Q: What does ML-r2SCAN give for Ti8AgRh2Au (space group P6_3/mmc)?
A: The daylight through a 10 nm film is 20.2 %.

Task: estimate the ML-r2SCAN result for Sc5IrGa4 (space group P4/mmm).
Answer: daylight through a 10 nm film 20.0 %

Q: What does ML-r2SCAN give for Sr2Ir4SnSb3 (space group P-4m2)?
A: The daylight through a 10 nm film is 37.9 %.

Task: estimate the ML-r2SCAN result for SrTl2Pt2 (space group I4/mmm).
Answer: daylight through a 10 nm film 36.4 %

Q: What does ML-r2SCAN give for La2Cu2Ta3 (space group C2/m)?
A: The daylight through a 10 nm film is 21.8 %.

Q: What does ML-r2SCAN give for Mg2AgSn (space group P6_3/mmc)?
A: The daylight through a 10 nm film is 11.9 %.

Task: estimate the ML-r2SCAN result for Ti4CoSi (space group P4/mmm).
Answer: daylight through a 10 nm film 20.4 %

Q: What does ML-r2SCAN give for Nb2V3Ge (space group R-3m)?
A: The daylight through a 10 nm film is 16.4 %.